Estimates, from a fitted model

For each compound: ML-estimated band-gap energy [electron volts]; ML-estimated average atomic volume [Å^3]
Nb0.1B3H8Se6I0.9O2 = 2.36, 17.34
CaO6PtSr3 = 2.65, 14.21
KAgS = 1.87, 24.4
H24MnNa2O36Te6Tl6 = 2.75, 11.85
ClGd3Pt2Se8 = 1.00, 23.5
F2ILiO2 (Pca2_1, no. 29) = 4.75, 13.66
Fddd Cs2NbCuSe3.97S0.03 = 2.18, 33.5
LiMg4P3 = 2.01, 20.2
I-4 Cu2ZnSn0.68Ge0.32S4 = 1.63, 19.58
Li2O5PdTeY2 = 1.65, 13.94
CuIn0.8Al0.2S2 = 1.70, 20.6
CsSnCl0.24F2.76 = 4.08, 23.7
Ce0.11La0.89P3O9 = 7.64, 13.76
ClO8S3Sr3 = 5.40, 15.79
CoLa2O6P = 2.49, 12.17
Pbcn Zn3Gd2(AsSe4)4 = 1.48, 25.9